README: all listed values are machine-learned estimates of what the stated method would give and should not be cited as calculations or measurements. Some random noise has been added.

Density functional theory with estimated HSE06 puts the neutral-interstitial binding energy for the complex formed when interstitial Mn joins a monovacancy with two C substituted in its first shell in diamond-cubic Ge at about 4.65 eV.
For the Au_i defect trapped by a complex of one vacancy and two N on adjoining lattice sites in Si, the sequential binding energy (energy with which the preformed neutral cluster holds one further neutral interstitial) expected from estimated HSE06 is 3.8 eV.
Our estimated HSE06 estimate of the binding energy Eb for neutral defects (positive means attraction) for H(Ge)–Zrᵢ in zincblende Si₀.₅Ge₀.₅ (F4̄3m, ordered alloy phase) is about 2.98 eV.
For the complex binding energy for neutral pair from neutral constituents (positive means attraction) of an interstitial C atom adjacent to Re substituting for Si in zinc-blende SiGe (ordered alloy phase), estimated HSE06 yields 2.5 eV.
In the estimated HSE06 description of an interstitial Cu atom added to the dopant-decorated vacancy In4V in elemental silicon-I, the sequential binding energy (energy with which the preformed neutral cluster holds one further neutral interstitial) is 1.8 eV.
In estimated HSE06, the total binding energy (energy released on assembling the neutral cluster from isolated neutral defects) associated with a single SiAl3V defect in Ge is 1.81 eV.
The estimated HSE06 functional places the complex binding energy (positive = bound) for neutral defects for a pair made of an Al interstitial defect and a Nb interstitial defect (Al_i–Nb_i) in zinc-blende SiGe (ordered alloy) at 0.5 eV.
For the complex binding energy for neutral defects (positive if bound) for Na on Si's site next to interstitial H in diamond cubic Si (Fd-3m), the estimated HSE06 value is 2.48 eV.
For reference, the estimated HSE06 interstitial trapping energy for Cu at an interstitial site trapped by a single As4V defect in diamond cubic Si (Fd3̄m) (remark: all defects neutral) is 3.0 eV.
The estimated HSE06 functional places the binding energy of the added interstitial for vanadium at an interstitial site trapped by a vacancy with one N on neighbouring lattice sites in diamond-cubic Ge (Fd-3m) (remark: all defects neutral) at 4.5 eV.
The estimated HSE06 data give the trapping energy (energy released when the neutral cluster binds one more neutral interstitial) for the Si3V cluster in diamond-cubic germanium (Fd-3m, #227) after capturing one Cr atom in an interstitial position as 3.4 eV.
In estimated HSE06, the complex binding energy (neutral defects, > 0 is attractive) associated with interstitial Au next to interstitial B in zinc-blende SiGe (F-43m, an ordered alloy) is 1.5 eV.
Q: What is the estimated HSE06 complex binding energy (positive = bound) for neutral defects for interstitial Ni next to interstitial vanadium in diamond-cubic Ge (Fd-3m)? A: 1.21 eV.
According to estimated HSE06, the incremental interstitial binding energy for O at an interstitial site trapped by the vacancy-dopant cluster SeV in diamond-cubic Ge (Fd-3m) (remark: all defects neutral) equals about 1.9 eV.
Based on estimated HSE06, the association energy (neutral defects, positive if bound) for the Pd–Re complex (Pdᵢ–Re_Si) in zinc-blende SiGe (ordered alloy) is estimated at 1.5 eV.
